According to ML-r2SCAN+rVV10, Rb3AsSe3 (space group P213) has a maximum ω_LO(Γ) of 251 cm⁻¹.
At the ML-r2SCAN level, AlTa3N6 (space group I41/amd) (at 300 K) shows a 100 × τ_4ph⁻¹/τ_total⁻¹ for heat-carrying modes of 10.